Task: estimate the ML-r2SCAN with hybrid band edges result for Zr0.6Y0.4O1.8 on top of InAs (remark: a learned potential made the glass; this method failed a lab check).
Answer: conduction band offset (Zr0.6Y0.4O1.8 relative to InAs) 3.09 eV

Task: estimate the ML-r2SCAN with hybrid band edges result for Si0.6Al0.4O0.72N0.72 on top of GaN (remark: a learned potential made the glass; this method failed a lab check).
Answer: conduction band offset (Si0.6Al0.4O0.72N0.72 relative to GaN) 2.70 eV

Q: What does ML-r2SCAN with hybrid band edges give for Si0.1Zr0.9O2 on top of InGaAs2 (remark: a learned potential made the glass; this method failed a lab check)?
A: The conduction band offset (Zr0.9Si0.1O2 relative to InGaAs2) is 2.48 eV.

Q: What does ML-r2SCAN with hybrid band edges give for Sc2O3 on top of InGaP2 (remark: a learned potential made the glass; this method failed a lab check)?
A: The conduction band offset (Sc2O3 relative to InGaP2) is 1.85 eV.

Task: estimate the ML-r2SCAN with hybrid band edges result for amorphous Y0.7Si0.3O1N0.43 on 4H-SiC (remark: a learned potential made the glass; this method failed a lab check).
Answer: conduction band offset (Y0.7Si0.3O1N0.43 relative to 4H-SiC) 0.61 eV

Task: estimate the ML-r2SCAN with hybrid band edges result for B0.9Ga0.1O1.5 on top of InGaAs2 (remark: a learned potential made the glass; this method failed a lab check).
Answer: conduction band offset (B0.9Ga0.1O1.5 relative to InGaAs2) 4.62 eV

Q: What does ML-r2SCAN with hybrid band edges give for GaN0.14O1.29 on top of GaN (remark: a learned potential made the glass; this method failed a lab check)?
A: The conduction band offset (Ga1O1.29N0.14 relative to GaN) is 0.27 eV.

Q: What does ML-r2SCAN with hybrid band edges give for Sc0.9Sm0.1O1.5 on top of GaN (remark: a learned potential made the glass; this method failed a lab check; 4f levels left out)?
A: The conduction band offset (Sc0.9Sm0.1O1.5 relative to GaN) is 1.66 eV.

Q: What does ML-r2SCAN with hybrid band edges give for Zr0.8Ca0.2O1.1N0.47 on top of GaN (remark: a learned potential made the glass; this method failed a lab check)?
A: The conduction band offset (Zr0.8Ca0.2O1.1N0.47 relative to GaN) is 0.95 eV.

Q: What does ML-r2SCAN with hybrid band edges give for amorphous B1O1.09N0.27 on Ge (remark: a learned potential made the glass; this method failed a lab check)?
A: The conduction band offset (B1O1.09N0.27 relative to Ge) is 4.59 eV.

Task: estimate the ML-r2SCAN with hybrid band edges result for Y0.6Mg0.4O0.79N0.34 on top of GaN (remark: a learned potential made the glass; this method failed a lab check).
Answer: conduction band offset (Y0.6Mg0.4O0.79N0.34 relative to GaN) 0.65 eV

Task: estimate the ML-r2SCAN with hybrid band edges result for Ho0.9Be0.1O1.05N0.26 on top of GaN (remark: a learned potential made the glass; this method failed a lab check; 4f levels left out).
Answer: conduction band offset (Ho0.9Be0.1O1.05N0.26 relative to GaN) 1.12 eV